Please note that all values here are machine-learned estimates of the indicated method's results, not actual calculations or measurements. Some random noise has been added.

Within the estimated HSE06 approximation, the binding energy of the complex (neutral defects, > 0 is attractive) for Ni on Si's site next to interstitial Mn in zinc-blende SiGe (F-43m, an ordered alloy) takes the value 1.75 eV.
The entry for the K (110)/TiN (110) stack with B at a coverage of 0.67 ML between the layers (remark: not checked against measurements) records the estimated r²SCAN relaxed separation work (lower of the values for leaving the impurity on the film or on the substrate) as about 0.5 J/m^2.
Within estimated r2SCAN+rVV10, the relaxed separation work for Au (111) in contact with baddeleyite-structured ZrO2 (001) across an interface containing 1.4e15 atoms/cm² of Mn (remark: this method failed a lab check: a work of adhesion's change between two substrates) comes to about 2.1 J/m^2.
In estimated HSE06, the complex binding energy (neutral defects, positive means attraction) associated with the complex formed by an interstitial Ni atom and an interstitial C atom (Ni<sub>i</sub>–C<sub>i</sub>) in diamond-cubic germanium is 1.6 eV.
For a vacancy with one Sb and one As on neighbouring lattice sites in silicon-I, the estimated HSE06 total binding energy (energy released on assembling the neutral cluster from isolated neutral defects) is 3.5 eV.
